BaSrSbF [P4/nmm, tetragonal] by ML-r2SCAN+rVV10 (remark: without LO-TO splitting) => highest Γ-point phonon frequency 233 1/cm